Rough figures, taken from calculations and perturbed at random

[approximate r2SCAN meta-GGA] aluminum nitride, interstitial Zn diffusion, doubly positive: migration energy for two-dimensional diffusion in the (0 0 1) plane = 1.1 eV